Neural-network predictions for materials that may not exist:

ML-r2SCAN gives C2H4N6O4 [P-1, #2] a r2SCAN gap without the coupling of 2.46 eV. ML-r2SCAN gives Ag2CdGeS4 [I-42m, #121] a r2SCAN gap without the coupling of 0.98 eV. ML-r2SCAN predicts that Cs2RuO3 [C2/m] has a r2SCAN gap without the coupling of 1.31 eV. ML-r2SCAN predicts that La4TaBi2SbO14 [P21, #4] has a r2SCAN gap without the coupling of 3.13 eV. ML-r2SCAN gives aluminium orthovanadate (AlVO4) [I41md, #109] a r2SCAN gap without the coupling of 1.10 eV. ML-r2SCAN gives SnNbF7 [P21/m, #11] a r2SCAN gap without the coupling of 3.60 eV. ML-r2SCAN gives C6H10N2K2O10S2Cd [P21/c, #14] a r2SCAN gap without the coupling of 5.18 eV. ML-r2SCAN gives CsKHfSe3 [P21/m, #11] a r2SCAN gap without the coupling of 1.82 eV.